1. KNaLiBiO4 in P2/c: ML-r²SCAN+rVV10 shifted to the HSE06 gap zero-frequency electronic birefringence Δn(0) 0.09
2. C8H7FO2 in P21/c: ML-r²SCAN+rVV10 shifted to the HSE06 gap zero-frequency electronic birefringence Δn(0) 0.3
3. AlNa2F5 in P4/mmm: ML-r²SCAN shifted to the HSE06 gap zero-frequency electronic birefringence Δn(0) 0.004
4. Ba5CoBi2 in C2/c: ML-r²SCAN+U shifted to the HSE06 gap zero-frequency electronic birefringence Δn(0) 0.3
5. In3Li6PoSe3Cl25 in P-1: ML-r²SCAN shifted to the HSE06 gap + spin-orbit coupling zero-frequency electronic birefringence Δn(0) 0.15
6. Mg13Y6F43 in R3: ML-r²SCAN shifted to the HSE06 gap zero-frequency electronic birefringence Δn(0) 0.027
7. Ag6CaF8 in P-31m: ML-r²SCAN shifted to the HSE06 gap zero-frequency electronic birefringence Δn(0) 0.010
8. Co6OF11 in Cm: ML-r²SCAN+U shifted to the HSE06 gap zero-frequency electronic birefringence Δn(0) 0.19
9. C20H32CoN6O12 in P-1: ML-r²SCAN+rVV10 shifted to the HSE06 gap zero-frequency electronic birefringence Δn(0) 0.3
10. CaSrH3Br in P-3m1: ML-r²SCAN shifted to the HSE06 gap zero-frequency electronic birefringence Δn(0) 0.06
11. C15H11BrO2S in P-1: ML-r²SCAN+rVV10 shifted to the HSE06 gap zero-frequency electronic birefringence Δn(0) 0.4
12. InPtFeO5 in Pbam: ML-r²SCAN+U+rVV10 shifted to the HSE06 gap zero-frequency electronic birefringence Δn(0) 0.11
13. GaAlAsN in R3m: ML-r²SCAN+rVV10 shifted to the HSE06 gap zero-frequency electronic birefringence Δn(0) 0.10
14. ZrZnAg2RhF10 in P-1: ML-r²SCAN shifted to the HSE06 gap zero-frequency electronic birefringence Δn(0) 0.06
15. PtNaCsS2 in Imm2: ML-r²SCAN+rVV10 shifted to the HSE06 gap zero-frequency electronic birefringence Δn(0) 0.5
16. AgCu6PMo5O24 in P1: ML-r²SCAN shifted to the HSE06 gap zero-frequency electronic birefringence Δn(0) 0.17